These calculated values have been blurred a little, so none is exact.

We report the approximate r2SCAN 3D migration energy barrier E_m for interstitial He (Heᵢ) diffusion in diamond-cubic silicon (q = 0) as 0.71 eV.
As for the Ga_Ge–V_O complex in tetragonal germanium dioxide, the (+/−) thermodynamic transition level above the valence band edge with approximate PBE0 comes out at 3.31 eV.
For the lowest energy found relative to the nearest-neighbour configuration for defects 4.81 Å apart in charge state 0 of the F_O–Ga_Hf complex in monoclinic ordered Hf₀.₅Zr₀.₅O₂ (Pc, #7, ordered alloy), approximate r2SCAN yields about 0.2 eV.
With the approximate HSE06 functional, the pairing energy (neutral defects, positive if bound) for the Nb_W–Hᵢ complex in tungstenite (tungsten disulfide) (P6₃/mmc, #194) works out to 1.70 eV.
With exchange and correlation described by approximate dielectric-dependent hybrid + SOC, the CBO (second layer relative to the first layer) for a β-(Al₀.₃₇₅Ga₀.₆₂₅)₂O₃/β-AlGaO₃ heterostructure, coherently strained to (001)-oriented β-Ga₂O₃ is about 0.4 eV.
In the case of Tl in place of Ge or Si at the interface of Si0.5Ge0.5 on Si(001) (1.69×10¹⁴ per cm²) (remark: the alloy is an ordered stand-in), the ΔE_seg (bulk Si → interface) from approximate r2SCAN is -0.25 eV.
The approximate HSE06 energy difference ΔE (substitutional site in the 2nd Ge atomic plane minus main interfacial site) for Sb in place of Ge or Si at the interface of Ge on Si(110) (1.59×10¹⁴ per cm²) is about -0.02 eV.
The CBO (top layer relative to the bottom layer) for a PtSTe/MoSTe van der Waals heterostructure, according to approximate r2SCAN+rVV10 with HSE06 band edges, is about -0.3 eV.
With approximate PBE0, the pairing energy ((Al_B-C_B)⁰ formed from Al_B⁰ + C_B⁰, positive if bound) for Al on B's site next to C on B's site in h-BN (P63/mmc) is -0.27 eV.
For the E_seg (relative to bulk Al₀.₂₅Ga₀.₇₅As) of Zn replacing Al or Ga at the interface of Al₀.₂₅Ga₀.₇₅As grown on GaAs(001) (1.56 × 10¹⁴ atoms per square centimeter), approximate HSE06 yields about -0.02 eV.
With exchange and correlation described by approximate LDA (VASP, on a learned potential's structure), the segregation energy per point defect for a Σ5(310) grain boundary in Cu with C in hole 1 is -0.95 eV.
The approximate HSE06 + SOC (Ansatz) result for the n-SBH change of substitutional In on Si site 2 of plane 3, with 4 Si nearest neighbors, in sample 1 of an amorphous Ti₀.₅₀Si₀.₅₀ contact to Si is about 0.37 eV.
We consider a film of NbIr on AlGaSb₂(001) (remark: this method failed its lab check), for which the approximate r2SCAN with HSE06 band edges Schottky barrier Φ_n is about 0.0 eV.
The table lists the approximate HSE06 metastable (2+/+) thermodynamic transition level below the conduction band edge for the O_P–S_P complex in zincblende gallium phosphide as 1.8 eV.
Within approximate r2SCAN+rVV10 with HSE06 band edges, the CBO (top layer relative to the bottom layer) for a MoSTe/MoTe₂ van der Waals heterostructure comes to about 0.32 eV.
In the approximate r2SCAN description of migration of the Re_Ru–V_Ru pair in hcp ruthenium, the monovacancy formation energy is about 2.51 eV.
In approximate r2SCAN+rVV10 with HSE06 band edges, the VBO (film relative to the substrate) associated with zinc-blende ZnTe(110) grown on cubic CdSe(110) is 0.5 eV.
